Learned estimates of DFT results for known or invented materials (not calculations)

With ML-r²SCAN+rVV10, we obtain for Fm-3m Rh(110) on P4/nmm CuMnAs(001) (remark: this method failed a lab check) an interfacial work of separation of 4.4 J m-2.